These calculated values have been blurred a little, so none is exact

| Formula | Symmetry | System | Functional | E_b for neutral defects (> 0 is attractive) [eV] |
|---|---|---|---|---|
| α-Al2O3 | R-3c | C on Al's site next to Ca on Al's site | approximate HSE | 5.2 |